| Formula | Symmetry | System | Theory | Remark | (0/−1) acceptor level above the valence band [eV] |
|---|---|---|---|---|---|
| CsP$_2$Se$_3$ | #62 | point defect O$_{Se}$ | ML-r²SCAN+rVV10 with HSE06 band edges | further charges may be stable | 2.21 |